hexagonal strontium platinum boride (SrPt4B) (P6/mmm) was studied in ML-r²SCAN, where its Drude plasma energy ħΩ_p equals 4.2 eV. monoclinic Mg5Cu6Sn intermetallic (P2/m) was studied in ML-r²SCAN, where its Drude plasma energy ħΩ_p equals 6.4 eV. monoclinic silver yttrium telluride (AgY5Te6) (C2/m) was studied in ML-r2SCAN+rVV10, where its Drude plasma energy ħΩ_p equals 2.6 eV. tetragonal CaY4Cu4Zn intermetallic (P4/m) was studied in ML-r²SCAN, where its Drude plasma energy ħΩ_p equals 3.3 eV. monoclinic actinium nitride (Ac4N3) (Cm) was studied in ML-r2SCAN, from the Fermi surface, where its mean plasma energy ħω_p equals 2.2 eV. Within ML-r²SCAN, tetragonal Ta4FePt intermetallic (P4/n) is found to have a Drude plasma energy ħΩ_p of 2.7 eV. Within ML-r²SCAN, orthorhombic cesium silver nickel fluoride (CsAgNiF5) (Imma) is found to have a Drude plasma energy ħΩ_p of 1.1 eV. Within ML-r²SCAN, trigonal yttrium hafnium germanide (Y3HfGe8) (P3m1) is found to have a Drude plasma energy ħΩ_p of 3.2 eV. Within ML-r²SCAN, orthorhombic La2Pd5Ga4 intermetallic (Fmmm) is found to have a Drude plasma energy ħΩ_p of 3.3 eV. Within ML-r²SCAN, TlCrIrAl (F-43m) is found to have a Drude plasma energy ħΩ_p of 3.7 eV. Within ML-r²SCAN, tetragonal aluminum ruthenium lanthanum silicide (AlRuLaSi2) (I-4m2) is found to have a Drude plasma energy ħΩ_p of 3.4 eV. hexagonal zirconium gallium antimonide (Zr6GaSb2) (P-62m) was studied in ML-r²SCAN, where its Drude plasma energy ħΩ_p equals 2.0 eV.